These calculated values have been blurred a little, so none is exact.

For the hole injection barrier for SrSi₆N₈ (100) with a Pd₂Si (101̄0) overlayer (remark: this method failed a lab check: a barrier's change between two metals on one substrate), the approximate r2SCAN+rVV10 with HSE06 band edges value is about 2.38 eV.
Checked the approximate r2SCAN+rVV10 with HSE06 band edges hole barrier from ZrS₂ into PtSSe for a bilayer with PtSSe on top of ZrS₂ (remark: this method failed a lab check: barrier for holes) and got -1.33 eV.
Approximate r2SCAN+rVV10 puts the ideal work of separation for a TaSi₂ (0001)/TmN (100) junction (remark: this method failed a lab check: work of separation) at about 2.22 J/m^2.
For a system consisting of Zn in Rh at 450 K, the approximate DFT (r2SCAN) solute segregation energy at the strongest trapping site is about -0.06 eV.
The approximate DFT (r2SCAN) interfacial segregation energy (Ge bulk reference) for Sb_Ge or Sb_Si at the Ge/Si(110) interface (1.59×10¹⁴/cm²) is 0.1 eV.
We consider C substituting for Si on the film side of the interface between Si and amorphous Ni₀.₅₀Si₀.₅₀ (sample 3, site 2, coordinated by 3 Ni and 2 Si), for which the approximate r2SCAN (VASP, relaxed, force limit: 0.015) change in electron barrier height (ΔΦ_B,n) is -0.15 eV.
The predicted metastable (2+/+) charge transition level above the VBM for Ge on Zr's site next to a vacancy of O in monoclinic ZrO2 (P21/c), using approximate DFT (r2SCAN), is 2.83 eV.
Applied to Cd_Ga or Cd_In at the In₀.₅Ga₀.₅P/GaAs(001) interface (1.56×10¹⁴/cm²), approximate hybrid DFT (HSE06) gives the bulk-to-interface segregation energy ΔE_seg (GaAs bulk reference) as about -0.15 eV.
In this work, the association energy (energy cost of separating the pair) for E_F = E_v + E_g/2 for B on Si's site next to Hf on Si's site in α-quartz SiO2 (P3221) at the approximate hybrid DFT (HSE06) level is 0.25 eV.
Based on approximate r2SCAN+rVV10 with HSE06 band edges, the hole barrier from PtSTe into Mo₀.₂₅W₀.₇₅Te₂ for a bilayer with Mo₀.₂₅W₀.₇₅Te₂ on top of PtSTe (remark: this method failed a lab check: barrier for holes) is estimated at about -0.3 eV.
Note that the approximate r2SCAN with HSE06 band edges hole injection barrier for diamond (110) contacted by La₄Rh₃ (remark: this method failed its lab check) is about 1.2 eV.
Entry for Cu Σ11(113) GB + S_i (site 2) + O_Cu (tight site) in a ×2 cell: approximate r2SCAN (Ansatz, on a learned potential's structure, mesh ang: 32) ΔE_seg per defect = -0.28 eV.
